Estimated by a model fitted to DFT

| formula | space group | case | theory | migration barrier [eV] |
|---|---|---|---|---|
| TiC | Fm-3m | Cr migration by the vacancy mechanism, rock-salt, on C's site, paired with a vacancy of C | ML-r²SCAN | 4.6 |
| zinc-blende ZnS | F4̄3m | diffusion of sulfur-site arsenic via sulfur vacancies, q=+1 | surrogate r²SCAN | 1.85 |
| bulk 2H-tungsten diselenide | P6₃/mmc | Brᵢ diffusion, q=+1 | ML-r²SCAN | 0.9 |
| cuprite dicopper oxide | Pn3̄m | Tiᵢ diffusion, q=+2 | surrogate r²SCAN | 0.69 |
| gallium(III) arsenide | - | diffusion of gallium-site carbon via gallium vacancies, q=-2 | surrogate r²SCAN | 2.77 |
| Sc2O3 | Ia-3 | Be migration by the interstitial mechanism, bixbyite, charge +2 | ML-r²SCAN | 1.66 |
| gallium(III) nitride | - | Crᵢ diffusion, q=+2 | ML-r²SCAN | 1.38 |
| cadmium telluride | - | Biᵢ diffusion, q=+3 | ML-predicted r²SCAN | 1.14 |
| zinc(II) selenide | - | Sᵢ diffusion, q=-2 | ML-predicted r²SCAN | 1.16 |
| ZnTe | F-43m | Cr migration by the interstitial mechanism, zinc-blende, charge +1 | estimated r²SCAN | 0.53 |
| zinc(II) oxide | - | Nᵢ diffusion, q=-1 | surrogate r²SCAN | 1.56 |
| fluorite-type nickel disilicide | Fm3̄m | diffusion of nickel-site gallium via nickel vacancies | ML-predicted r²SCAN | 3.48 |
| 4H-silicon carbide | P6₃mc | diffusion of carbon-site bismuth via carbon vacancies, q=+2 | ML-estimated r²SCAN | 5.83 |
| monoclinic hafnium dioxide | P2₁/c | Pᵢ diffusion, q=+3 | ML-HSE06 | 2.58 |
| magnesia | - | Nᵢ diffusion, q=-3 | estimated r²SCAN | 2.05 |
| Al2O3 | C2/m | Re migration by the interstitial mechanism, θ-phase, charge 0 | ML-r²SCAN | 0.48 |
| WC-type tantalum mononitride | P6̄m2 | diffusion of nitrogen-site zinc via nitrogen vacancies | surrogate r²SCAN | 4.91 |
| silicon | - | Auᵢ diffusion, q=-1 | estimated HSE06 | 0.65 |
| diamond-cubic carbon | Fd3̄m | diffusion of carbon-site copper via carbon vacancies, q=-2 | estimated r²SCAN | 6.98 |
| Y3Al5O12 | Ia-3d | Br migration by the vacancy mechanism, garnet, on O's site, paired with a vacancy of O, charge +3 | ML-predicted HSE06 | 2.16 |
| rhombohedral lithium tantalate | R3c | Nᵢ diffusion, q=-1 | ML-predicted HSE06 | 1.06 |
| rhombohedral lanthanum aluminum oxide | R3̄c | Nbᵢ diffusion, q=+5 | surrogate r²SCAN | 3.35 |
| β-gallia | C2/m | Crᵢ diffusion, q=+4 | ML-predicted r²SCAN | 1.25 |
| rutile germanium oxide | P4₂/mnm | Wᵢ diffusion, q=+1 | ML-estimated HSE06 | 1.91 |
| GaP | F-43m | Ta migration by the vacancy mechanism, zinc-blende, on Ga's site, paired with a vacancy of Ga, charge -2 | ML-estimated HSE06 | 2.16 |
| bixbyite yttrium(III) oxide | Ia3̄ | Pdᵢ diffusion, q=+3 | ML-estimated r²SCAN | 1.66 |
| ZrO2 | P42/nmc | Cr migration by the interstitial mechanism, tetragonal, charge 0 | ML-estimated HSE06 | 1.88 |
| SnO2 | P42/mnm | W migration by the interstitial mechanism, rutile, charge +1 | ML-predicted r²SCAN | 1.41 |
| orthorhombic yttrium trifluoride | Pnma | Nᵢ diffusion, q=+3 | ML-r²SCAN | 0.91 |
| germanium | - | Mnᵢ diffusion, q=+2 | ML-predicted r²SCAN | 0.5 |
| bixbyite indium sesquioxide | Ia3̄ | Taᵢ diffusion, q=+2 | ML-estimated HSE06 | 1.74 |
| CaF2 | Fm-3m | Zr migration by the vacancy mechanism, fluorite-type, on Ca's site, paired with a vacancy of Ca, charge -2 | surrogate r²SCAN | 2.43 |